Machine-learning estimates, not calculations

ML-r2SCAN predicts that Co interstitial in charge state +3 in HfO2 (monoclinic) has a migration barrier of 3.46 eV.
ML-predicted HSE06 predicts that H in interstitial configuration in the -1 charge state in anatase TiO2 has a migration barrier of 0.71 eV.
estimated r2SCAN predicts that As_O + V_O complex with charge +3 in SiO2 in P3221 (α-quartz) has an activation energy for migration of 3.52 eV.
ML-estimated r2SCAN gives In interstitial [+1] in 4H-SiC a diffusion barrier of 2.23 eV.